Calculated results with some random noise added

Vanadium migration by the vacancy mechanism in TaC (Fm-3m) (rock-salt, on Ta's site, paired with a vacancy of Ta) was studied in approximate r²SCAN (remark: The lowest form has the vacancy as far from the guest as the definition allows, so they may repel, and be kept together only by the definition), where its E_m (3D) equals 5.06 eV. Within approximate HSE06, F on O's site next to Si on Hf's site in Hf0.5Zr0.5O2 in hafnia's polar orthorhombic form, with Hf and Zr in alternate (001) planes (remark: some electrons of F_O–Si_Hf(-3) may be the host's own; some electrons of F_O–Si_Hf(-5) may be the host's own; F_O–Si_Hf(-5) may not be converged) is found to have a position of the -3/-5 level above the VBM of 5.81 eV. Within approximate HSE06, one B atom in place of a host C atom and the C vacancy side by side in 4H-SiC is found to have a 0/-1 level, VBM-referenced of 2.03 eV. Al_Au bound to a nearest-neighbour Au vacancy in Au (Fm-3m) (fcc) was studied in approximate r2SCAN, where its long-range migration barrier (in all three dimensions) equals 0.4 eV.